Ca3Fe4(PO4)6 in P-1 by ML-r2SCAN+U => tensile modulus 120 GPa